Rough figures, taken from calculations and perturbed at random

crystal	space group	case	theory	remark	result
monoclinic HfO2	-	Sc on Hf's site next to interstitial H	approximate HSE06	-	binding energy of the pair in charge state +1 0.18 eV
beta-Ga2O3	C2/m	Be at a site normally held by Ga directly beside one Fe atom in place of a host Ga atom	approximate HSE06	-	0/-1 charge-state transition energy above the VBM 1.44 eV
alpha-Al2O3	R-3c	Ca on Al's site next to Mg on Al's site	approximate HSE06	-	fixed-charge binding energy for Ca_Al(0) + Mg_Al(-1) → Ca_Al–Mg_Al(-1) 0.63 eV
wurtzite AlN	P63mc	one Ge atom in place of a host Al atom adjacent to the Mg-on-Al substitution	approximate HSE06	-	transition level below conduction band (0/-2) 0.13 eV
4H-SiC	-	interstitial F next to interstitial F	approximate HSE06	the host may rearrange around F_i–F_i(+2)	charge transition level (+2/0) below the conduction band minimum 2.62 eV
zinc-blende GaP	-	complex of Mg in place of one Ga atom and a missing Ga atom	approximate HSE06	Mg_Ga–v_Ga can rearrange into a lower defect; v_Ga can rearrange into a lower defect	complex binding energy for total charge -3 -0.24 eV